A fitted model's guesses for real and hypothetical materials (not simulated directly).

- Cr1 F6 Sr1 (space group C2/m, #12): ML-GW (G₀W₀@r2SCAN) estimated band gap 3.36 eV
- amorphous (Y₂O₃)₀.₆₆₇(TiO₂)₀.₃₃₃: ML-r2SCAN with HSE06's shift (remark: a learned potential made the glass; this method failed a lab check) estimated Tauc-plot optical bandgap 4.59 eV
- Cr5 Li1 P1 S11 Y3 (space group C2, #5): ML-r2SCAN+rVV10 effective mass of holes 2.90 m₀
- CaCdTe2 (space group Cm), Te on Cd's site: ML-r2SCAN+rVV10 with HSE06 band edges (remark: further charges may be stable) ε(+1/0) − Ev 0.62 eV
- B2 Ba1 Gd2 O7 (space group P4₂/mnm, #136): ML-DFT-HSE06 estimated band gap 5.87 eV
- Al1 O1 (space group Pnnm, #58): ML-HSEsol ε(0) 7.0
- C₁₂H₁₂N₆O₂ (space group P2₁/c, #14): ML-r2SCAN+rVV10 formation enthalpy -0.10 eV per atom
- Si₀.₄₀₆₂₅Ge₀.₅₃₁₂₅Sn₀.₀₆₂₅/Ge₀.₉₆₈₇₅Sn₀.₀₃₁₂₅ heterojunction grown on Si₀.₁₂₅Ge₀.₈₇₅(001): ML-HSE06 + SOC (remark: this method failed a lab check) conduction-band edge of the second layer above that of the first layer 0.08 eV
- Rb2Ca(TeO3)2 (space group R-3m): ML-r2SCAN+U formation enthalpy -1.88 eV per atom
- amorphous (PbO)₀.₆₅₁(Ta₂O₅)₀.₁₈₃(TiO₂)₀.₁₆₆: ML-r2SCAN+rVV10 (remark: a learned potential made the glass) Young's modulus (Y) 45.6 GPa
- C₁₃H₁₃BrN₂Si₄ (space group P1̄, #2): ML-r2SCAN+rVV10 effective mass of holes 7.7 m₀
- K3OH5 (space group P4/mbm): ML-DFT-HSE06 high-frequency dielectric constant ε∞ 2.36